ML estimates for materials that may not exist.

With ML-r2SCAN+U, we obtain for ZrMo2O4 (Pmmn) a widest phonon gap of 10 cm-1.

Calculations on Si_P in HgAl4P4Se (R3m, #160) with ML-HSE06 (remark: further charges may be stable) yield a transition level below conduction band (0/-1) of 1.6 eV.

Calculations on H_i in cuprite (Cu2O) (under the most favorable growth conditions for the defect) with ML-r2SCAN with HSE06 band edges (remark: further charges may be stable) yield a formation energy with Fermi level at valence band top (charge -1) of 3.1 eV.

With ML-r²SCAN, we obtain for Rh7Ag (Fm-3m, #225) a resistivity times mean free path of 5.2 ×10⁻¹⁶ Ω m².

Calculations on KH (Fm-3m, #225) with ML-r2SCAN+rVV10 and r2SCAN yield a hole polaron binding of 435 meV.

With ML-r²SCAN, we obtain for BaCaMg2In2 (P-3m1) a volume of 31 Å³ per atom.

With ML-r²SCAN, we obtain for Hf8Fe3Zn (C222) a spin polarisation of current of 11 %.

With ML-r2SCANh, of the electrons alone, at long wavelengths, we obtain for BAs3O6 (Cmc21) a refractive index of 1.8.

Calculations on Zn4Sb2Te3 (P21212) with ML-r2SCAN+rVV10 yield a vibrational free energy (298 K) of -50 meV/atom.

Calculations on Er2TeS2 (Immm, #71) (evaluated at temperature T = 300 K) with ML-r2SCAN+rVV10 yield a lattice thermal conductivity of 5 W/(m K).

Calculations on La2Y5HfCdCo9Si4 (P-4m2, #115) with ML-r²SCAN yield a resistivity times mean free path along worst axis of 67 ×10⁻¹⁶ Ω m².

Calculations on VCrO5 (Cm, #8) with ML-r2SCAN+U and HSE06 yield a largest longitudinal d of 15 pC/N.

With ML-r²SCAN, we obtain for BaNiAu11 (C2/m, #12) a permittivity at 633 nm (ε1) of -9.

Calculations on VTi4N5 (I4/m) with ML-r²SCAN yield a predicted band gap with spin-orbit coupling of 0.0 eV.

With ML-r2SCAN shifted to the HSE06 gap, we obtain for BaZr(AsO4)2 (C2/m, #12) a predicted onset above band gap of 0.33 eV.

With ML-r2SCAN+rVV10, we obtain for non-crystalline Al0.51Zr0.49O1.269N0.317 (remark: a learned potential made the glass) a mean coordination of the cations of 5.3.

Calculations on Dy3Ga3Al2SnO14 (P321, #150) (evaluated at temperature T = 300 K) with ML-r²SCAN yield a heat capacity weighted anharmonic linewidth percent of frequency of 5.8.

Calculations on ZnB2Te4 (Cm, #8) with ML-r2SCAN+rVV10 and r2SCAN yield a hole Frohlich coupling of 0.18.

Calculations on In(BF4)F (C2/c, #15) with ML-r2SCAN+U yield a density of 3.4 g/cm³.

Calculations on Zn3In2O6(11-20) (R3m, #160) with ML-r²SCAN yield a predicted gap at face of 1.0 eV.

Calculations on non-crystalline (B2O3)0.339(Al2O3)0.312(Na2O)0.134(SrO)0.214 with ML-r2SCAN+rVV10 (remark: a learned potential made the glass) yield a mean coordination of the cations of 4.3.

With ML-r²SCAN, we obtain for Ca3Mg3Si11Ge8 (P-1, #2) an elastic constant (C13) of 36 GPa.

With ML-r2SCAN+U, we obtain for RbAgFe2NbO5(PO4) (C2/m, #12) a largest atomic moment of 4 μB.

Calculations on Fm-3m CdO(100) on P63/mmc SrCuAs(10-12), fit 2 with ML-r2SCAN+rVV10 yield a shortest distance across of 2.0 Å.

Calculations on trigonal SrZn2As2(10-11)/hexagonal MoS2(0001) with ML-r2SCAN+rVV10 with HSE06 band edges yield a conduction offset (film less substrate) of 0.9 eV.

Calculations on H_i in CsLi2I3 (P-4m2, #115) with ML-r2SCAN+rVV10, against HSE06's band edges yield a defect's deepest level, from the nearer band edge of 2.1 eV.

Calculations on Co2O(AsO4) (I41/amd, #141) with ML-r²SCAN yield a mean field temperature of 402 K.

Calculations on TaWO5 (C2/c, #15) with ML-r2SCAN+U shifted to the HSE06 gap yield a refractive index at 589 nm (along c) of 2.5.

Calculations on Mg2Ni6Te (Pmma) with ML-r²SCAN yield a permittivity at 633 nm (ε1) of -8.

Calculations on La4IrAlSe2 (P2/m, #10) with ML-r2SCAN+rVV10 yield a resistivity times mean free path of 29 ×10⁻¹⁶ Ω m².

Calculations on Fr2Th2IrS5F3 (P21/m, #11) with ML-r2SCAN+rVV10 yield a distance to the next valence band of 0.13 eV.

Calculations on cubic CdTe(110) covered by CrB-type TaB(111) with ML-r2SCAN+rVV10 yield a shortest distance across of 2.3 Å.